Machine-learning estimates, not calculations

According to ML-estimated HSE06, Ta on Zr's site next to interstitial vanadium (V, which isn't a vacancy) in monoclinic ZrO2 (P21/c) has a binding energy (positive if they attract) (Ta_Zr(0) + vanadium_i(0) → Ta_Zr–vanadium_i(0)) of 0.54 eV.
According to ML-estimated HSE06, a carbon–lanthanum defect pair (C_O–La_Si) in Si2N2O (Cmc21, orthorhombic) has a binding energy (positive if they attract) (C_O(0) + La_Si(+1) → C_O–La_Si(+1)) of 2.28 eV.
At the ML-predicted HSE06 level, an iron–lithium defect pair (Fe_Y–Li_i) in cubic Y2O3 (remark: shallow levels aren't counted) shows a transition level above valence band (-1/-2) of 5.62 eV.
According to surrogate HSE06, B on Si's site next to S on Si's site in 4H-SiC (P63mc) has a binding energy (positive if they attract) (between neutral defects) of 2.77 eV.
At the ML-estimated HSE06 level, an arsenic–cadmium defect pair (As_P–Cd_In) in ZB InP shows a binding energy (positive if they attract) (As_P(0) + Cd_In(-1) + h⁺ → As_P–Cd_In(0)) of 0.2 eV.
At the ML-estimated HSE06 level, Cd on Ce's site next to Zr on Ce's site in ceria (CeO2) (Fm-3m) (remark: shallow levels aren't counted) shows a transition level above valence band (-1/-2) of 1.09 eV.
At the ML-predicted HSE06 level, Sb on In's site next to interstitial H in bixbyite In2O3 (Ia-3) shows a binding energy (positive if they attract) (Sb_In(+2) + H_i(+1) + 2 e⁻ → Sb_In–H_i(+1)) of -0.41 eV.
According to ML-predicted HSE06, a copper–gallium defect pair (Cu_W–Ga_W) in tungstenite (WS2) (P63/mmc, hexagonal) (remark: shallow levels aren't counted) has a transition level below conduction band (-1/-2) of 0.9 eV.
At the surrogate r2SCAN level, arsenic-vacancy-assisted migration of arsenic-site chlorine in zinc-blende GaAs (F-43m, cubic) (q=+3) shows a migration barrier of 2.31 eV.
According to ML-HSE06, a carbon–tantalum defect pair (C_O–Ta_Al) in θ-Al2O3 (C2/m, monoclinic) has a binding energy (positive if they attract) (C_O(0) + Ta_Al(+2) → C_O–Ta_Al(+2)) of 0.53 eV.
At the estimated HSE06 level, a beryllium–copper defect pair (Be_Hf–Cu_i) in monoclinic HfO2 (P21/c, monoclinic) shows a binding energy (positive if they attract) (Be_Hf(0) + Cu_i(+2) → Be_Hf–Cu_i(+2)) of 1.61 eV.
At the ML-predicted HSE06 level, Na on Ga's site next to Ti on Ga's site in beta-Ga2O3 (C2/m) (remark: shallow levels aren't counted) shows a transition level below conduction band (0/-1) of 3.18 eV.